Surrogate-model predictions

According to surrogate r2SCAN+rVV10, FeSi(110) [P2_13] covered by Li(110) [Im-3m] (remark: this method failed a lab check: work of separation) has an ideal work of separation of 2.39 J/m2.
At the surrogate r2SCAN+rVV10 level, K2SnCl6(110) [Fm-3m] covered by SrIn2P2(0001) [P6_3/mmc] shows an ideal work of separation of 0.91 J/m2.
According to surrogate r2SCAN+rVV10, Rh(111) [Fm-3m] covered by Ti2InN(0001) [P6_3/mmc] has an ideal work of separation of 6.13 J/m2.
According to surrogate r2SCAN+rVV10, MgCu2(110) [Fd-3m] covered by Ti2Se(100) [Pnnm] has an ideal work of separation of 2.88 J/m2.
According to surrogate r2SCAN+rVV10, GaN(110) [F-43m] covered by Pd2Ge(11-21) [P-62m] (remark: this method failed a lab check: work of separation) has an ideal work of separation of 1.92 J/m2.
At the surrogate r2SCAN+rVV10 level, Co2MnGe(100) [Fm-3m] covered by NiB(010) [Cmcm] shows an ideal work of separation of 4.68 J/m2.
At the surrogate r2SCAN+rVV10 level, LiZn(110) [Fd-3m] covered by Al(110) [Fm-3m] shows an ideal work of separation of 1.66 J/m2.
At the surrogate r2SCAN+rVV10 level, ZrO2(101) [P4_2/nmc] covered by PdCoO2(01-12) [R-3m] (remark: this method failed a lab check: work of separation) shows an ideal work of separation of 1.84 J/m2.
According to surrogate r2SCAN+rVV10, Cmcm HfGe2(010) on Pnma HfSi(110) has an ideal work of separation of 2.59 J/m2.
At the surrogate r2SCAN+rVV10 level, HoAs(100) [Fm-3m] covered by WSi2(110) [I4/mmm] shows an ideal work of separation of 1.9 J/m2.
According to surrogate r2SCAN+rVV10, Au(001) on Ca-ended CaSnO3(010) (orthorhombic perovskite structure) (remark: this method failed a lab check: a work of adhesion's change between two substrates) has an ideal work of separation of 0.89 J/m2.
According to surrogate r2SCAN+rVV10, Ni3Ge(110) [Pm-3m] covered by PdAs2(110) [Pa-3] has an ideal work of separation of 3.33 J/m2.
According to surrogate r2SCAN+rVV10, P63/mmc Zr2InN(0001) on Cmcm Ta3N5(110) (remark: this method failed a lab check: work of separation) has an ideal work of separation of 3.62 J/m2.
According to surrogate r2SCAN+rVV10, Cu3Sn(001) [Pmmn] covered by Pd7Se2(10-1) [P2_1/c] has an ideal work of separation of 2.54 J/m2.
According to surrogate r2SCAN+rVV10, Pm-3m FeNi3(100) on Im-3m V(110) has an ideal work of separation of 6.42 J/m2.
At the surrogate r2SCAN+rVV10 level, P63/mmc V2AlC(0001) on Cmcm ZrSi2(001) shows an ideal work of separation of 4.27 J/m2.
According to surrogate r2SCAN+rVV10, CoGe(001) [C2/m] covered by Ti(10-10) [P6_3/mmc] has an ideal work of separation of 5 J/m2.
At the surrogate r2SCAN+rVV10 level, Ag(001)/orthorhombic perovskite-type SrSnO3(001) (remark: this method failed a lab check: a work of adhesion's change between two substrates) shows an ideal work of separation of 1.18 J/m2.
At the surrogate r2SCAN+rVV10 level, Ta2Si(211) [I4/mcm] covered by Ti3InN(111) [Pm-3m] shows an ideal work of separation of 4.06 J/m2.
At the surrogate r2SCAN+rVV10 level, Zr2N2S(0001) [P6_3/mmc] covered by MoO2(010) [P2_1/c] (remark: this method failed a lab check: work of separation) shows an ideal work of separation of 1.14 J/m2.
At the surrogate r2SCAN+rVV10 level, MgTa2O6(100) [P4_2/mnm] covered by BaSnO3(100) [Pm-3m] shows an ideal work of separation of 1.47 J/m2.
At the surrogate r2SCAN+rVV10 level, ScNi2(111) [Fd-3m] covered by NiS(02-21) [R3m] shows an ideal work of separation of 3.59 J/m2.
At the surrogate r2SCAN+rVV10 level, Al4CO4(110) [Cmc2_1] covered by LuIr2(111) [Fd-3m] (remark: this method failed a lab check: work of separation) shows an ideal work of separation of 2.08 J/m2.
At the surrogate r2SCAN+rVV10 level, SiGe(110) [F-43m] covered by V3S(110) [I-42m] (remark: this method failed a lab check: work of separation) shows an ideal work of separation of 2.45 J/m2.